ML-r²SCAN+rVV10 gives non-crystalline Si0.45C0.11N0.44 (2.552 g/cm3) (remark: a learned potential made the glass) a Young modulus of 206 GPa.
ML-r²SCAN+rVV10 predicts that non-crystalline Si0.53La0.47OxNy (N/(N+O) = 0.37) (remark: a learned potential made the glass) has a Young modulus of 96 GPa.